junction between Si1−xGex (x = 0.28125) and Si1−xGex (x = 0.0625), coherently strained to (001)-oriented Si; ML-HSE06 + SOC (remark: this method failed a lab check); band offset VBM(Si0.71875Ge0.28125) − VBM(Si0.9375Ge0.0625): 0.23 eV
single-layer zirconium trisulfide in contact with palladium(111); ML-r2SCAN+rVV10; unrelaxed interfacial cleavage energy: 1.81 J/m2